Machine-learning estimates, not calculations

diamond-cubic Ge (space group Fd-3m), one In atom in place of a host Ge atom as a nearest neighbour of the Al-on-Ge substitution; ML-predicted HSE06 (remark: shallow levels aren't counted); position of the -1/-2 level above the VBM 0.37 eV
MgO (space group Fm-3m), Ca_Mg-N_O pair; ML-estimated HSE06 (remark: shallow levels aren't counted); location of ε(+3/+1) above the valence band edge 0.41 eV
cubic BN, one Ge atom in place of a host B atom paired with substitutional Be on the B site at nearest-neighbour distance; ML-HSE06; reaction energy gain for Be_B(-1) + Ge_B(+1) → Be_B–Ge_B(0) 0.72 eV
SiGe, ordered as zinc blende (the real alloy is random), substitutional S on the Si sublattice beside a C_Si substitution; surrogate HSE06; complex binding energy for total charge +2 0.03 eV
m-ZrO2, Ba_Zr-Sc_Zr complex; estimated HSE06; binding energy with the Fermi level at the host's own trapped hole's level 0.18 eV
monoclinic HfO2 (space group P21/c), La at a Hf site next to Re at a Hf site; surrogate HSE06 (remark: shallow levels aren't counted); E_C − ε(-1/-2) 0.69 eV
Si2N2O (space group Cmc21), Cd on Si's site next to Zn on Si's site; ML-HSE06 (remark: shallow levels aren't counted); ε(-3/-4) measured down from the conduction band edge 3.14 eV
LiTaO3 (space group R3c), copper migration by the interstitial mechanism, rhombohedral, charge 0; ML-estimated r2SCAN; migration barrier 0.76 eV
tetragonal SrTiO3, substitutional Na on the Ti site in the first coordination shell of Fe at a site normally held by Ti; ML-HSE06; defect-pair binding energy for Fe_Ti(+1) + Na_Ti(-1) → Fe_Ti–Na_Ti(0) 0.29 eV
bixbyite In2O3, substitutional arsenic impurity at the indium site paired with vanadium at an interstitial site; ML-estimated hybrid DFT (HSE06) (remark: shallow levels aren't counted); (+3/+5) CTL above the VBM 1.13 eV
zinc-blende ZnSe, Mn_i interstitial beside an In_Zn substitution; ML-HSE06; binding energy (positive if they attract) (In_Zn(+1) + Mn_i(0) → In_Zn–Mn_i(+1)) 0.16 eV
TiN (space group Fm-3m), vacancy-mediated iodine diffusion, rock-salt, on N's site, paired with a vacancy of N; ML-r2SCAN; migration enthalpy 3.88 eV